ML-r²SCAN gives the Y-Mg-Zn compound Y₂Mg₂Zn₃ [R3̄m] a first (lowest) plasmon energy of 12.4 eV.

ML-r²SCAN predicts that scandium ruthenium silicide (Sc₃Ru₅Si₂) [P4/mbm] has a first (lowest) plasmon energy of 18.5 eV.

ML-r²SCAN gives the Ca-Cu-Y compound CaCu₂Y [R3̄m] a first (lowest) plasmon energy of 11.2 eV.

ML-r²SCAN predicts that nickel osmium telluride (NiOsTe₄) [R3m] has a first (lowest) plasmon energy of 18.8 eV.

ML-r²SCAN predicts that Sc₆AlCu₂Sb₂TeSe₃ [R3̄m] has a first (lowest) plasmon energy of 16.7 eV.

ML-r²SCAN predicts that the La-Zn-Ga compound La₃Zn₇Ga₄ [C2/m] has a first (lowest) plasmon energy of 13.1 eV.

ML-r²SCAN gives In₄SiMo₅Pt₅ [C2/m] a first (lowest) plasmon energy of 16.0 eV.

ML-r²SCAN predicts that barium platinum gold germanide (Ba₂Pt₃AuGe₄) [P4̄m2] has a first (lowest) plasmon energy of 12.5 eV.

ML-r²SCAN predicts that the V-Cr-Ag-Ir compound V₃Cr₂Ag₅Ir₁₀ [Fm3̄m] has a first (lowest) plasmon energy of 16.7 eV.

ML-r²SCAN predicts that the Sr-Hf-Pd compound SrHfPd₁₀ [Pmmm] has a first (lowest) plasmon energy of 7.4 eV.

ML-r²SCAN predicts that Dy9Sb5O5 [P4/n] has a first (lowest) plasmon energy of 2.6 eV.

ML-r²SCAN predicts that Ti5Fe4Rh [P4/mmm] has a first (lowest) plasmon energy of 13.2 eV.

ML-r²SCAN predicts that thorium chromium boride (ThCr₂B₆) [Immm] has a first (lowest) plasmon energy of 20.7 eV.

ML-r²SCAN gives ReCoNi2 [I-4m2] a first (lowest) plasmon energy of 17.3 eV.

ML-r²SCAN predicts that TiGe [P213] has a first (lowest) plasmon energy of 18.2 eV.

ML-r²SCAN gives the Ca-Pt compound Ca₈Pt [Fm3̄m] a first (lowest) plasmon energy of 4.9 eV.